orthorhombic SrAgAsO₄ (space group Cmcm), point defect N_As | ML-r²SCAN with HSE06 band edges (remark: further charges may be stable) | ε(+/0) − E_v 1.1 eV
KSiIO6 (space group P312), N on Si's site | ML-r²SCAN with HSE06 band edges (remark: further charges may be stable) | ε(+/0) − E_v 2.1 eV
tetragonal ordered Mg₀.₅Zn₀.₅S (space group P4̄m2), point defect Al_Mg | ML-r²SCAN with HSE06 band edges (remark: further charges may be stable) | ε(+/0) − E_v 3.8 eV
monoclinic ZnSiAsP (space group Cc), point defect Al_Zn | ML-r²SCAN with HSE06 band edges (remark: further charges may be stable) | ε(+/0) − E_v 1.8 eV
tetragonal MgSi₂ (space group I4₁22), point defect Zn_Si | ML-HSE06 (remark: further charges may be stable) | ε(+/0) − E_v 0.2 eV
tetragonal AgCuIn₁₀S₁₆ (space group P4̄m2), point defect Ni_Cu | ML-r²SCAN+rVV10 with HSE06 band edges (remark: further charges may be stable) | ε(+/0) − E_v 0.9 eV
triclinic C₈H₈EuNO₉ (space group P1̄), point defect Nb_N | ML-HSE06 (remark: further charges may be stable) | ε(+/0) − E_v 2.1 eV
tetragonal Ba₄Sn₃O₁₀ (space group I4/mmm), point defect Sb_Sn | ML-DD-RSH-CAM (remark: further charges may be stable) | ε(+/0) − E_v 4.4 eV
orthorhombic As₂Ni₃S₈ (space group Pbam), point defect Cl_S | ML-HSE06 (remark: further charges may be stable) | ε(+/0) − E_v 0.8 eV
InSb (space group F-43m), Sb on In's site | ML-DD-RSH-CAM (remark: further charges may be stable) | ε(+/0) − E_v 0.5 eV
trigonal Ca₃OS₂ (space group P3̄m1), point defect V_O | ML-HSE06 (remark: further charges may be stable) | ε(+/0) − E_v 2.9 eV
tetragonal AgMg₂InSe₄ (space group I4̄2m), point defect Ca_Ag | ML-r²SCAN+rVV10 with HSE06 band edges (remark: further charges may be stable) | ε(+/0) − E_v 2.2 eV
orthorhombic CdSiAsP (space group I2₁2₁2₁), point defect Li_Cd | ML-HSE06 (remark: further charges may be stable) | ε(+/0) − E_v 0.0 eV
orthorhombic CdCaO₂ (space group Pna2₁), point defect Caᵢ | ML-r²SCAN with HSE06 band edges (remark: further charges may be stable) | ε(+/0) − E_v 2.8 eV
MgGeP2 (space group I-42d), P vacancy | ML-DD-RSH-CAM (remark: further charges may be stable) | ε(+/0) − E_v 0.8 eV
monoclinic Be₃AlH₉ (space group Cc), point defect Hᵢ | ML-r²SCAN with HSE06 band edges (remark: further charges may be stable) | ε(+/0) − E_v 3.2 eV
Ga2O3 (space group Ia-3), O vacancy | ML-r²SCAN with HSE06 band edges (remark: further charges may be stable) | ε(+/0) − E_v 3.4 eV
triclinic C₁₃H₁₃N₄O₇P (space group P1̄), point defect V_C | ML-r²SCAN+rVV10 with HSE06 band edges (remark: further charges may be stable) | ε(+/0) − E_v 0.3 eV
AgZn2GaO4 (space group I-42m), Eu on Zn's site | ML-r²SCAN with HSE06 band edges (remark: further charges may be stable) | ε(+/0) − E_v 1.3 eV
orthorhombic ScTaO₄ (space group Pnc2), point defect Zr_Sc | ML-r²SCAN with HSE06 band edges (remark: further charges may be stable) | ε(+/0) − E_v 4.8 eV
Sr3Ga2O6 (space group I4/mmm), Sm on Sr's site | ML-DD-RSH-CAM (remark: further charges may be stable; 4f levels left out) | ε(+/0) − E_v 4.2 eV
hexagonal WSeS (space group P6̄m2), point defect Hᵢ | ML-r²SCAN+rVV10 with HSE06 band edges (remark: further charges may be stable) | ε(+/0) − E_v 1.1 eV
rhombohedral NaAsS₂ (space group R3̄), point defect Mg_Na | ML-HSE06 (remark: further charges may be stable) | ε(+/0) − E_v 2.1 eV
RhMoO4 (space group I41md), interstitial O | ML-HSE06 (remark: further charges may be stable) | ε(+/0) − E_v 0.4 eV
monoclinic Mg(ClO₃)₂·H₂O (space group C2/c), point defect V_H | ML-r²SCAN with HSE06 band edges (remark: further charges may be stable) | ε(+/0) − E_v 1.1 eV
Ba2GaGeN (space group P21/m), La on Ba's site | ML-HSE06 (remark: further charges may be stable) | ε(+/0) − E_v 0.3 eV
GaIn4Sb5 (space group Imm2), interstitial In | ML-r²SCAN+rVV10 with HSE06 band edges (remark: further charges may be stable) | ε(+/0) − E_v 0.4 eV
monoclinic Sr₂VN₃ (space group C2/c), point defect Srᵢ | ML-r²SCAN with HSE06 band edges (remark: further charges may be stable) | ε(+/0) − E_v 2.4 eV
orthorhombic C₆H₄N₄O₃Mg (space group Pnc2), point defect V_H | ML-HSE06 (remark: further charges may be stable) | ε(+/0) − E_v 2.0 eV
orthorhombic Sc₂W₃O₁₂, point defect Oᵢ | ML-HSE06 (remark: further charges may be stable) | ε(+/0) − E_v 1.1 eV
K2Sr8Te9 (space group P2/m), interstitial Sr | ML-HSE06 (remark: further charges may be stable) | ε(+/0) − E_v 2.5 eV
rhombohedral Y₆WO₁₂ (space group R3̄), point defect Cuᵢ | ML-HSE06 (remark: further charges may be stable) | ε(+/0) − E_v 3.7 eV